Machine-learning estimates for known or invented materials

crystal & symmetry & theory & predicted energy gap including spin-orbit interaction [eV] \\
\hline
AgAuCu6 & R-3 & ML-DFT (r2SCAN) & 0.0 \\
Ba7IrAu3 & Cm & ML-DFT (r2SCAN) & 0.0 \\